Neural-network predictions for materials that may not exist.

Within ML-r2SCAN+rVV10, CaMg₂Rh (space group Cmcm) is found to have a predicted E_g of 0.00 eV.
Na2PtF6 (space group C222) was studied in ML-r2SCAN meta-GGA, where its ε_s equals 4.61.
Within ML-r2SCAN meta-GGA, glassy tungsten-scandium-titanium (54 at.% W, 29 at.% Sc and 17 at.% Ti) (remark: a learned potential made the glass) is found to have a formation energy E_f of 0.28 eV per atom.
Within an ML model of a learned potential, Si₁₈.₈Sc₁₈.₈O₅₆.₂N₆.₂ glass is found to have a volumetric mass density of 3.07 g/cm^3.